Task: estimate the ML-r²SCAN+rVV10 result for the (0001) surface of Mg2Ga2Se4S in P-3m1.
Answer: ionization energy 5.23 eV

Task: estimate the ML-r²SCAN+U and HSE06 result for CoScF5 in C2/c.
Answer: static dielectric constant κ 8.3

Task: estimate the ML-DFT-r2SCAN result for SrIn2TiN4 in P3121.
Answer: formation energy from the elements -0.75 eV atom⁻¹

Q: What does ML-DFT-r2SCAN give for Ga2 Ru2 Sr1 in #139?
A: The electron-phonon resistivity at 300 K is 40.6 μΩ·cm.